1. CoLa<sub>2</sub>O<sub>6</sub>Sr [P2/m]: ML-r2SCAN+U vibrational free energy (298 K) 22 meV/atom